Approximate values: calculated results with some random noise added.

In the case of the vacancy–phosphorus complex (VGe–PGe) in diamond-cubic germanium, the (1−/2−) double acceptor level above the valence band from approximate DFT-HSE06 is 0.6 eV.
The (5+/3+) transition level above the valence band that approximate DFT-HSE06 assigns to the lutetium–carbon complex (LuHf–CO) in monoclinic hafnia (P2₁/c) (remark: the host may rearrange around C_O–Lu_Hf(+5); C_O–Lu_Hf(+5) may not be converged) is 2.2 eV.
For the (0/2−) transition level above the valence band of the sodium–silver complex (NaCd–AgCd) in zinc blende cadmium telluride, approximate DFT-HSE06 yields 0.56 eV.
The table lists the approximate PBE0 (1+/1−) transition level above the valence band for the hydrogen–magnesium complex (Hᵢ–Mg_Hf) in m-hafnia (remark: the host may rearrange around Mg_Hf–H_i(+1)) as 1.72 eV.
This section concerns the yttrium–tungsten complex (YZr–WHf) in monoclinic HfZrO₄ (HZO) (Pc, ordered alloy structure), whose (0/1−) acceptor level above the valence band in approximate PBE0 is 3.86 eV.
If approximate PBE0 is used for the silicon–chlorine complex (SiAl–ClO) in α-aluminum oxide, the resulting (0/1−) acceptor level above the valence band is about 7.81 eV.
